Estimated by a model fitted to DFT

Formula, Space group, System, Theory, Remark, Result
4H-silicon carbide, "P63mc, no. 186", Be dopant on a Si site adjacent to an In dopant on a C site (Be_Si–In_C), estimated HSE, shallow levels aren't counted, (+2/+1) double donor level above the valence band 0.32 eV
m-hafnium dioxide, -, S dopant on an O site adjacent to interstitial Ni (S_O–Ni_i), ML-estimated HSE, shallow levels aren't counted, (0/-1) acceptor level above the valence band 5.28 eV
HZO, "Pc, no. 7", "Ca dopant on a Zr site adjacent to a Mg dopant on a Hf site (Ca_Zr–Mg_Hf), an ordered alloy", ML-estimated HSE, shallow levels aren't counted, (0/-1) acceptor level above the valence band 1.29 eV
wurtzite GaN, P63mc, Si on Ga's site next to a vacancy of N, ML-estimated HSE, shallow levels aren't counted, (+1/0) donor level above the valence band 2.63 eV